Task: estimate the ML-r2SCAN result for YC2 on GaAs(001).
Answer: interface energy -0.3 J/m²

Task: estimate the ML-r2SCAN result for WN on InAlAs2(001).
Answer: interface energy -1.2 J/m²

Task: estimate the ML-r2SCAN result for HfN on ZnTe(110).
Answer: interface energy 1.1 J/m²

Q: What does ML-r2SCAN give for a ZrN/Si(110) Schottky contact, with interfacial Sn?
A: The interface energy is 1.6 J/m².

Task: estimate the ML-r2SCAN result for PdGa5 on Si(110), with segregated Pt.
Answer: interface energy 0.1 J/m²

Q: What does ML-r2SCAN give for a TaGe2/H-terminated diamond(001) Schottky contact?
A: The interface energy is 1.8 J/m².

Q: What does ML-r2SCAN give for an IrGe/Ga2AsP(110) Schottky contact?
A: The interface energy is 0.9 J/m².

Task: estimate the ML-r2SCAN result for NbGe2 on BeTe(001).
Answer: interface energy 1.2 J/m²